Surrogate-model predictions

Within ML-estimated r2SCAN, the +1 state of Y interstitial in InGaAs2 (ordered zinc-blende) is found to have a migration barrier of 1.06 eV.
Within ML-HSE06, a complex of a vacancy on the oxygen site and interstitial copper in ferroelectric orthorhombic HfO2 is found to have a binding energy for v_O(0) + Cu_i(-1) → v_O–Cu_i(-1) of 1.46 eV.
The first-neighbour pair formed by a single Lu atom replacing Zn and B occupying one Zn site in zinc-blende ZnSe (F-43m) was studied in ML-HSE06, where its binding energy in the neutral charge state equals 0.68 eV.
Mo substituting for Sn with one Br atom in place of a host O atom as its nearest neighbour in litharge-type SnO was studied in surrogate HSE06, where its pair binding energy (Br_O(+1) + Mo_Sn(+2) → Br_O–Mo_Sn(+3)) equals -0.56 eV.
A single Hf atom replacing Ti paired with As occupying one O site at nearest-neighbour distance in anatase TiO2 was studied in ML-estimated HSE06, where its complex binding energy, As_O(+2) + Hf_Ti(0) → As_O–Hf_Ti(+2) equals -0.07 eV.
Substitutional C on the In sublattice paired with an extra, interstitial K atom in bixbyite In2O3 was studied in surrogate HSE06, where its binding energy (positive if they attract) (Fermi level at the conduction band's bottom) equals 0.45 eV.
Within ML-estimated HSE06, the Ge_O-Cr_i pair in rutile GeO2 (remark: shallow levels aren't counted) is found to have a +1/0 charge-state transition energy above the VBM of 2.48 eV.
Within surrogate HSE06, the Mg_Hf-Cu_i pair in HfZrO4 (Pc) (an ordered alloy) is found to have a binding energy for all-neutral constituents of 6.78 eV.
Within ML-estimated HSE06, a complex of Co at an interstitial site and the Ni interstitial at nearest-neighbour separation in cubic Sc2O3 (Ia-3) (remark: shallow levels aren't counted) is found to have a transition level above valence band (+2/+1) of 3.13 eV.
Within ML-estimated HSE06, the Be_Ca-Zn_Ca complex in CaF2 (Fm-3m) is found to have a binding energy of the complex formed via Be_Ca(0) + Zn_Ca(-2) → Be_Ca–Zn_Ca(-2) of 1.14 eV.
Within ML-predicted HSE06, interstitial Mo in charge state +2 in SrTiO3 (tetragonal) is found to have a migration barrier of 1.7 eV.
Substitutional Ga on the Zn site immediately neighbouring substitutional P on the Ga site in crystalline InGaZnO4, with Ga and Zn ordered in rows was studied in surrogate HSE06, where its binding energy (positive if they attract) (between neutral defects) equals 0.16 eV.
F migration by the interstitial mechanism in GaSb (F-43m) (zinc-blende, charge +1) was studied in estimated r2SCAN, where its hopping barrier for long-range diffusion equals 0.87 eV.
A nearest-neighbor pair of yttrium substituting for lanthanum and carbon replacing an aluminum atom in rhombohedral LaAlO3 (R-3c) was studied in ML-HSE06, where its energy gain upon C_Al(+3) + Y_La(0) → C_Al–Y_La(+3) equals 0.21 eV.
Interstitial N in charge state +2 in rutile SnO2 was studied in surrogate r2SCAN, where its migration barrier equals 1.07 eV.
Substitutional Mg on the W sublattice next to N substituting for Se in 2H-WSe2 (P63/mmc) was studied in ML-predicted HSE06, where its pair binding energy at total charge -3 equals -0.44 eV.